Estimates, from a fitted model

# ML-estimated elastic constant C12 [GPa]
hexagonal Bi11KO17 (P6_3/mmc), 28.7
Cd5BaGe3, 29.8
Re0.95Co0.05, 276
Ni0.92Mn0.08O, 131
PbAg2In2CsF11, 40.2
MnGe2, 37.3
YMoW, 114
BeRbF3, 14.6
FeAl0.32Ga1.68O4, 156
ErLa, 27.0
Rh0.02Pd0.98, 169
KBr0.98Cl0.02, 5.7
Sc0.3Hf0.7, 64
PtCu2Al, 152
Nb0.26Mo0.74, 150
Hg2MnK2SbF7, 27.5
CoAg, 98
Cd2Si, 41.6
ZrW2Sb8, 57
V0.8Cr0.2, 127
LiClO3, 15.8
FeAlRh2, 164
V0.41Ta0.59, 139
Si3Rh, 83